Estimates from a network trained on simulations for real and hypothetical materials:

Within ML-r2SCAN+U, the (010) face of Ba2CdPdNb2F14 in C2/c (from the bulk band edges) is found to have an ionization potential of 5.7 eV.

Within ML-DFT-r2SCAN, the (001) face of BaY2O4 in Pnma (from the bulk band edges) is found to have an ionization potential of 5.1 eV.

Within ML-DFT-HSE06, the (010) face of La2ScCrS6 in P21/c (from the bulk band edges) is found to have an ionization potential of 6.5 eV.

Within ML-DFT-HSE06, the (131) surface of Co2Ti3O8 in C2/m (from the bulk band edges) is found to have an ionization potential of 7.2 eV.

The (100) surface of Ca2O3 in P21/c (from the bulk band edges) was studied in ML-DFT-r2SCAN, where its ionization potential equals 4.3 eV.

The (001) surface of SnO2 in P-1 (from the bulk band edges) was studied in ML-DFT-HSE06, where its ionization potential equals 9.4 eV.

Within ML-r2SCAN+rVV10, the (001) face of Sr2AgBiS4 in P2/m (from the bulk band edges) is found to have an ionization potential of 4.7 eV.

The (211) face of MgSiAs2 in Pmna (from the bulk band edges) was studied in ML-DFT-HSE06, where its ionization potential equals 5.5 eV.

The (100) face of La2Co2O3Se2 in I4/mmm (from the bulk band edges) was studied in ML-DFT-r2SCAN, where its ionization potential equals 4.2 eV.

The (100) surface of SrV3O8 in P21/m (from the bulk band edges) was studied in ML-DFT-HSE06, where its ionization potential equals 8.2 eV.

The (110) face of Tl3Fe5Ni2O10 in P21 (from the bulk band edges) was studied in ML-DFT-r2SCAN, where its ionization potential equals 4.6 eV.

The (110) face of CoSc2Te4 in Fd-3m (from the bulk band edges) was studied in ML-DFT-r2SCAN, where its ionization potential equals 5.3 eV.